Estimated by a model fitted to DFT

Crystal; Space group; System; Method; Remark; Result
wurtzite ZnO; -; complex of Te occupying one O site and the F-on-O substitution at nearest-neighbour separation; ML-HSE06; -; complex binding energy, F_O(+1) + Te_O(0) → F_O–Te_O(+1) 0.19 eV
zinc-blende ZnSe; F-43m; Cl atom occupying a Se site paired with substitutional Lu on the Zn sublattice; ML-HSE06; -; neutral-state association energy 0.13 eV
monoclinic ZrO2; -; vacancy of O next to a vacancy of O; ML-predicted HSE06; -; energy gain upon v_O(0) + v_O(+1) → v_O–v_O(+1) 0.2 eV
rhombohedral LaAlO3; R-3c; Ga on Al's site next to Nb on La's site; ML-predicted HSE06; shallow levels aren't counted; +2/+1 level, VBM-referenced 3.09 eV
monoclinic HfO2; P21/c; nearest-neighbour configuration of the F interstitial and N at an interstitial site; estimated HSE06; -; binding energy associated with F_i(-1) + N_i(-3) → F_i–N_i(-4) -0.1 eV
wurtzite GaN; P63mc; Ag on Ga's site next to Ca on Ga's site; estimated HSE06; shallow levels aren't counted; thermodynamic charge transition level (+1/0) from the valence band 0.15 eV
α-quartz SiO2; P3221; substitutional Te on the O sublattice next to a Na_i interstitial; estimated HSE06; shallow levels aren't counted; energy of the +1/-1 transition above the valence band top 6.06 eV
α-SnO; P4/nmm; 1NN complex of the P-on-Sn substitution with a single Hf atom replacing Sn; ML-predicted HSE06; shallow levels aren't counted; transition level for +1/-1 relative to the VBM 0.47 eV
4H-SiC; P63mc; nearest-neighbour configuration of substitutional Sc on the Si site and substitutional Se on the Si site; ML-estimated HSE06; shallow levels aren't counted; CBM-referenced depth of ε(0/-1) 0.56 eV
In2O3; Ia-3; -1 state of P_O with a neighbouring V_O, bixbyite; surrogate HSE06; -; migration barrier 2.86 eV
InGaZnO4; P2/m; La_In-Sc_In pair, an ordered alloy; surrogate HSE06; -; binding energy of the pair in charge state +1 0.17 eV
rock-salt MgO; -; substitutional Mn on the Mg site with the Na-on-Mg substitution as its nearest neighbour; surrogate HSE06; shallow levels aren't counted; (0/-1) level measured from the valence band maximum 2.88 eV
beta-Si3N4; P63/m; Sb on Si's site next to Te on N's site; ML-estimated HSE06; -; binding energy for E_F pinned at mid-gap 0.23 eV
β-gallium oxide; C2/m, monoclinic; O-site Cl adjacent to interstitial vanadium; surrogate HSE; shallow levels aren't counted; trap depth Ec − Et (+4/+3) 2.53 eV
LiTaO3; R3c; As on interstitial sites, q = +5, rhombohedral; estimated r2SCAN; -; activation energy for migration 2.98 eV
rutile TiO2; -; C on Ti's site next to a vacancy of Ti; estimated HSE06; -; binding energy (positive if they attract) (C_Ti(0) + v_Ti(-4) → C_Ti–v_Ti(-4)) 0.83 eV